a Fe(110)/Ti-terminated Ti₂AlC(0001) stack was studied in ML-r2SCAN+rVV10, where its interfacial distance equals 2.29 angstrom.